Estimated by a model fitted to DFT

Calculations on the CuCl(100)/TiO₂(112) (I4₁/amd) interface with ML-predicted r2SCAN+rVV10 yield a work of interfacial separation of 0.81 J/m^2.

Calculations on the HfGe₂(010)/PtIn₂(110) interface with ML-predicted r2SCAN+rVV10 yield a work of interfacial separation of 2.09 J/m^2.

Calculations on Hf-terminated SrHfO₃(101) (orthorhombic perovskite type) with a Ga(010) overlayer with ML-predicted r2SCAN+rVV10 (remark: this method failed a lab check: a work of adhesion's change between two substrates) yield a work of separation (WoS) of 0.86 J/m^2.

Calculations on the Co₂FeAl(100)/BiInO₃(100) interface with ML-predicted r2SCAN+rVV10 (remark: this method failed a lab check: work of separation) yield a work of interfacial separation of 2.26 J/m^2.